This document contains no calculations or measurements, only machine-learned estimates of what each named method would give. Some random noise has been added.

For the complex binding energy (positive if bound) for neutral pair from neutral constituents of Ba on Ge's site next to interstitial Ta in diamond-cubic Ge (Fd-3m), ML-HSE yields about 2.38 eV.
According to ML-HSE, the binding energy (positive if they attract) (between neutral defects) for the Re-Ru pair (Re_Si–Ru_Si) in zincblende SiGe (chemically ordered alloy) equals about 0.44 eV.
For Cu on Si's site next to S on Si's site in zinc-blende SiGe (F-43m, an ordered alloy), the ML-HSE complex binding energy (neutral pair from neutral constituents, isolated defects minus complex) is 1.5 eV.
Within ML-HSE, the binding energy for neutral pair from neutral constituents (isolated defects minus complex) for the Ru interstitial adjacent to a Ru substitutional in α-Ge comes to 1.62 eV.
With ML-HSE, the binding energy (positive if they attract) (between neutral defects) for a Li_{Ge}-Niᵢ pair in zinc-blende Si₀.₅Ge₀.₅ (an ordered alloy) is 3.4 eV.
As for a pair made of a hafnium substitutional and a rhenium substitutional in silicon-I, the E<sub>bind</sub> (energy released on pairing) for neutral defects with ML-HSE comes out at 2.2 eV.
Question: For the (Al_Ge + P_Ge) complex in germanium, what is the E_bind (neutral defects, positive if bound) in ML-HSE? Answer: about 1.47 eV.
In this work, the binding energy (positive if they attract) (between neutral defects) for hydrogen on a lattice site complexed with molybdenum on a lattice site in Si-I at the ML-HSE level is about 2.1 eV.
What does ML-HSE give for the binding energy (positive if they attract) (between neutral defects) of Mn on Si's site next to W on Si's site in zinc-blende SiGe (F-43m, an ordered alloy)? 0.4 eV.
Question: For a Ta-for-Ge substitution complexed with a Li-for-Si substitution (TaGe–LiSi) in zinc-blende Si$_{0.5}$Ge$_{0.5}$ (an ordered alloy), what is the binding energy of the complex (neutral pair from neutral constituents, > 0 is attractive) in ML-HSE? Answer: 2.9 eV.
The ML-HSE pairing energy (neutral pair from neutral constituents, energy released on pairing) for the complex formed by a substitutional S dopant and a substitutional Ta dopant (SGe–TaGe) in diamond-cubic germanium (Fd-3m) is 1.5 eV.
